Wherever a method is named below, the value is a machine-learned estimate of what it would give, not a calculation or measurement. Some random noise has been added.

With exchange and correlation described by ML-estimated r²SCAN+rVV10, the relaxed adhesion energy (work per area to split the interface, minimized over which surface keeps the impurity) for an interface holding 6.0 atoms/nm² of nitrogen between RuAl (110) and rhombohedral oxyfluoride-type YOF (0001) (remark: this method failed a lab check: a work of adhesion's change between two substrates) is 0.6 J/m2.
For a layer of Au (001) on a substrate of MnP-type NiSi (011) with chlorine at an areal density of 8.1 nm^-2 sandwiched between them (remark: not checked against measurements), we find the ML-estimated r2SCAN meta-GGA relaxed separation energy per unit area to be 0.0 J/m2.
With ML-estimated r2SCAN meta-GGA, the film-substrate work of separation (including relaxation, with the impurity remaining on the surface where it is more stable) for Re (0001) on CrB-type VB (111) with sulfur at 4.8 atoms per nm² between them (remark: not checked against measurements) is about 2.0 J/m2.
This section concerns the Ni (111)-on-scheelite-type SrMoO4 (001) interface carrying fluorine at 9.5 atoms per nm² (remark: this method failed a lab check: a work of adhesion's change between two substrates), whose film-substrate work of separation (including relaxation, with the impurity remaining on the surface where it is more stable) in ML-estimated r²SCAN+rVV10 is 0.5 J/m2.
For reference, the ML-estimated r²SCAN+rVV10 work of adhesion (energy per area to part the interface into relaxed surfaces, leaving the impurity where the energy is lower) for an interface holding 9.8 atoms/nm² of oxygen between Ta (110) and N-ended ε-Fe2N-type Ta2N (-12-11) (remark: this method has passed no lab check, and failed one on pairs that react) is about 2.43 J/m2.
